Estimates for ideal, clean interfaces

ML-r2SCAN+rVV10 gives the B-terminated aluminium diboride-type ScB2(0001)/Re(0001) interface (remark: this method has passed no lab check, and failed one on pairs that react) an interfacial work of separation of 6.16 J m-2.
ML-r2SCAN+rVV10 gives Pm-3m SmRh(111) on Pm-3m BaZrO3(100) (remark: this method failed a lab check: work of separation) an interfacial work of separation of 2.12 J m-2.